Estimates, from a fitted model

Columns: ML-estimated thermal conductivity [W/(m K)]; ML-estimated volume per atom [Å³]; ML-estimated Debye temperature θ_D [K]
CsBr₀.₆I₀.₄ is 0.78 43.0 136
CoB₀.₀₅Cr₁.₉₅S₄ is 2.91 16.73 388
Na2ZrTeO6 is 3.73 11.91 577
CaFBaBiSe₃ is 0.72 26.7 210
CrSiS₃ is 2.78 19.18 337
KY(MoO4)2 is 3.06 14.64 321
Zn₄GdB₃O₁₀ is 2.67 11.14 443
NdRhBr4 is 0.86 29.2 150